Compound & Symmetry & Theory & Refractive index anisotropy (Δn) \\
\hline
orthorhombic Ga$_2$ScYB$_4$O$_{12}$ & No. 38 & ML-r2SCAN & 0.07 \\
orthorhombic rubidium metatitanate (Rb$_2$TiO$_3$) & No. 64 & ML-r2SCAN & 0.06 \\
tetragonal Zn$_3$MoN$_4$ (zinc molybdenum nitride) & No. 121 & ML-r2SCAN & 0.05 \\
orthorhombic LuAgSe$_2$ (lutetium silver selenide) & No. 19 & ML-r2SCAN & 0.13 \\
tetragonal Ga$_3$Pb$_3$SbC$_2$O$_{14}$ & No. 139 & ML-HSE06 & 0.04 \\
orthorhombic lead orthogermanate (Pb$_2$GeO$_4$) & No. 62 & ML-r²SCAN+U and HSE06 & 0.07 \\
triclinic C$_{13}$H$_{14}$N$_2$O$_5$S & No. 2 & ML-r2SCAN & 0.41 \\
rhombohedral Ca$_2$O$_3$ (calcium oxide) & No. 148 & ML-r2SCAN & 0.06 \\
orthorhombic Sc$_2$GeTe$_4$ & No. 62 & ML-HSE06 & 0.19 \\
orthorhombic Sr$_2$CaAs$_2$ (strontium calcium arsenide) & No. 36 & ML-HSE06 & 0.05 \\
hexagonal LiLa$_3$SnS$_7$ (lithium lanthanum tin sulfide) & No. 173 & ML-r2SCAN & 0.01 \\
NaAsP₂O₇ & #1 & ML-HSE06 & 0.09 \\
orthorhombic Na$_3$Ni$_2$RuO$_6$ (sodium nickel ruthenium oxide) & No. 70 & ML-r²SCAN+U and HSE06 & 0.36 \\
AgAs3S5 & C2/m & ML-HSE06 & 1.08 \\
BaBe2As2 & P-3m1 & ML-HSE06 & 0.13 \\
Mg2Cr2SiO25 & I4/mcm & ML-HSE06 & 0.09 \\